Surrogate-model predictions for real and hypothetical materials.

With ML-r2SCAN, we obtain for Ge2CoSe6 (space group Pbca, orthorhombic) a volume magnetization μ0M of 0.01 T. With ML-r2SCAN+U, we obtain for Sr2CaLu4Mn3V2O16 (space group P3_121, trigonal) a net spin moment of 0.00 μB per atom. Calculations on LaPu3Cd4 (space group I4/mmm, tetragonal) with ML-r2SCAN yield a K/μ of 2.3. With ML-r2SCAN, we obtain for MgRhTa (space group P4/nmm, tetragonal) an imaginary part of the interband dielectric function at 1.25 eV of 30.